Predictions of a model fitted to DFT for known or invented materials:

Compound  Symmetry  System  Theory  Remark  Result
AgIn₅Se₈  P4̄2m, tetragonal  indium-site lanthanum, in the growth that favours it most  ML-r2SCAN+rVV10 with HSE06 band edges  further charges may be stable  energy of defect formation with the Fermi level at the gap centre 1.22 eV
GaPO₄ (gallium phosphate)  Cmcm, orthorhombic  phosphorus-on-gallium antisite, in the growth that favours it most  ML-r2SCAN with HSE06 band edges  further charges may be stable  energy of defect formation with the Fermi level at the gap centre 1.74 eV
CdAlSbTe  R3m  Sn on Sb's site, in the growth that favours it most  ML-r2SCAN+rVV10 with HSE06 band edges  further charges may be stable  energy of defect formation with the Fermi level at the gap centre 0.45 eV
ZnSb (zinc monoantimonide)  Pbca, orthorhombic  antimony-site sulfur, in the growth that favours it most  ML-r2SCAN with HSE06 band edges  further charges may be stable  energy of defect formation with the Fermi level at the gap centre 1.69 eV
Zn2Sn2As3P  C2  As on P's site, in the growth that favours it most  ML-r2SCAN with HSE06 band edges  further charges may be stable  energy of defect formation with the Fermi level at the gap centre -0.08 eV
Cu₂BN₂I  Pnma, orthorhombic  nitrogen-on-boron antisite, in the growth that favours it most  ML-r2SCAN with HSE06 band edges  further charges may be stable  energy of defect formation with the Fermi level at the gap centre 3.65 eV
As₄S₆ (arsenic trisulfide)  Fd3̄m, cubic  sulfur-site germanium  an ML model of the study of a defect (r2SCAN+rVV10, against HSE06's band edges)  further charges may be stable  ΔE_f of the defect at midgap under optimal growth conditions for its formation 2.26 eV
ZnGd₂O₄  P6̄, hexagonal  zinc self-interstitial, in the growth that favours it most  ML-r2SCAN with HSE06 band edges  further charges may be stable  energy of defect formation with the Fermi level at the gap centre 0.77 eV
RbSbS₂  R3̄m, rhombohedral  nitrogen interstitial, in the growth that favours it most  ML-r2SCAN+rVV10 with HSE06 band edges  further charges may be stable  energy of defect formation with the Fermi level at the gap centre 3.11 eV
YMgScSe4  Imma  Al on Mg's site, in the growth that favours it most  ML-r2SCAN+rVV10 with HSE06 band edges  further charges may be stable  energy of defect formation with the Fermi level at the gap centre -0.36 eV
Ti₂Ni₂AlBi  I4̄2d, tetragonal  nickel monovacancy, in the growth that favours it most  ML-r2SCAN with HSE06 band edges  further charges may be stable  energy of defect formation with the Fermi level at the gap centre 1.47 eV
AlSb (aluminum antimonide)  F4̄3m, cubic  antimony-site silicon, in the growth that favours it most  ML-r2SCAN+rVV10 with HSE06 band edges  further charges may be stable  energy of defect formation with the Fermi level at the gap centre 0.27 eV